These calculated values have been blurred a little, so none is exact

Q: What does approximate r2SCAN give for migration of interstitial Al in La2O3 (P-3m1) (hexagonal, charge +3) (remark: The lowest form distorts the whole of the smaller supercell, so paths through it had only the larger one's lighter search; The lowest form's or the saddle's largest moves, in the smaller cell and then in HSE06, add up to over 0.8 Å, so HSE06's value is less sure)?
A: The migration enthalpy (within the (0 0 1) plane) is 1.52 eV.